Surrogate-model predictions

When a Cd_Ga-Si_Ga pair in GaAs is calculated with ML-DFT-HSE06, the E_b for Cd_Ga′ + Si_Ga• ⇌ (Cd_Ga–Si_Ga)× (positive means attraction) is 0.34 eV.
We ran ML-predicted DFT-HSE06 on a Mn_Al-Liᵢ pair in AlN and found that its E_b for Mn_Al′ + Liᵢ• ⇌ (Mn_Al–Liᵢ)× (positive means attraction) is 0.9 eV.
When a Cu_Ga-Fe_Ga pair in GaN is calculated with ML-predicted DFT-HSE06, the E_b for neutral pair from neutral constituents (positive means attraction) is 0.29 eV.
We ran ML-estimated DFT-HSE06 on an I_Sb-O_Sb pair in GaSb and found that its E_b for neutral pair from neutral constituents (positive means attraction) is 1.02 eV.
We ran ML-DFT-HSE06 on a Sc_Al-Mnᵢ pair in theta-Al₂O₃ (C2/m, No. 12) and found that its E_b for p-type limit, E_F = E_v (positive means attraction) is 0.06 eV.
We ran ML-estimated DFT-HSE06 on a Cuᵢ-Hᵢ pair in C (Fd3̄m, No. 227) and found that its E_b for neutral pair from neutral constituents (positive means attraction) is 2.52 eV.
When a N_O-Naᵢ pair in β-Ga₂O₃ is calculated with ML-predicted DFT-HSE06, the E_b for neutral pair from neutral constituents (positive means attraction) is 2.24 eV.
When a Cl_O-Cᵢ pair in hexagonal La₂O₃ is calculated with ML-DFT-HSE06, the E_b for n-type limit, E_F = E_c (positive means attraction) is 0.49 eV.
When a Liᵢ-Niᵢ pair in zincblende Si₀.₅Ge₀.₅ (ordered alloy) is calculated with ML-estimated DFT-HSE06, the E_b for Liᵢ• + Niᵢ× ⇌ (Liᵢ–Niᵢ)• (positive means attraction) is 0.14 eV.
When a Lu_Ti-Y_Ti pair in anatase TiO₂ is calculated with surrogate DFT-HSE06, the E_b for Fermi level at the host's own trapped hole's level (positive means attraction) is 0.02 eV.
We ran ML-DFT-HSE06 on C on Se's site next to Ga on Se's site in 2H-WSe2 (P63/mmc) and found that its E_b for C_Se× + Ga_Se× ⇌ (C_Se–Ga_Se)× (positive means attraction) is 1 eV.
When a Ba_Zr-Sc_Zr pair in monoclinic ZrO₂ is calculated with surrogate DFT-HSE06, the E_b for neutral pair from neutral constituents (positive means attraction) is 1.03 eV.